Compound; Symmetry; System; Functional; ΔE_ads(OH) at the RPBE level [eV]
ZrTiN2; R-3m; (01-15) surface; ML-RPBE; -1.49